Machine-learning estimates for possibly hypothetical materials.

With ML-r2SCAN, we obtain for a-Ga₀.₄₄B₀.₄₃Al₀.₁₃O₁.₅ (remark: a learned potential made the glass) a static dielectric constant of 7.48.
With ML-r2SCAN, we obtain for Ti3Zn7N2 [P-3m1] a phonon-limited resistivity at 300 K of 29.2 μΩ cm.